Source of all values: a machine-learned model estimating the named method's output, not calculations or measurements. Some random noise has been added.

Note that the ML-r2SCAN relaxed work of separation (cost per unit area of detaching the film, with the impurity on the more favourable face) for an interface holding Cl at 3/4 monolayer coverage between Ag(111) and MnP-type NiGe(111) (remark: not checked against measurements) is 0.9 J/m².
The ML-HSE06 prediction for the pair binding energy of a pair of adjacent defects in HfZrO4 (Pc) comprising a single Ag interstitial and In occupying one Zr site (remark: all defects neutral) is 4.9 eV.
With exchange and correlation described by ML-HSE06, the pair binding energy (energy of the isolated neutral defects minus that of the neutral pair) for one W atom in place of a host Be atom adjacent to a vacant O site in wurtzite BeO is 1.7 eV.
In the case of the Al_Si substitutional defect at an interface site in the TiAl2 (relaxed from COD 1528043)/Si(111) stack (remark: an idealized interface), the interface segregation energy (lowest-energy interface site minus semiconductor bulk site) from ML-r2SCAN is -1.46 eV.
For B at a site normally held by Ge at the interface between Ni2Si and Ge(110) (remark: an idealized interface), the segregation energy (energy change on moving the dopant from inside the semiconductor to its most stable interface site) at the ML-r2SCAN level of theory is about -0.9 eV.
The neutral-pair binding energy (positive when the pair is more stable than its separate neutral parts) for the Cd_Si substitutional defect with one Co atom in an interstitial position as its nearest neighbour in SiGe (F-43m), according to ML-HSE06, is 1.4 eV.
Method: ML-HSE06; property: pair stabilization energy (energy saved by combining two neutral defects into a neutral complex); structure: a defect pair in SiGe with an extra H atom between lattice sites next to C at an interstitial site; value: about 2.6 eV.
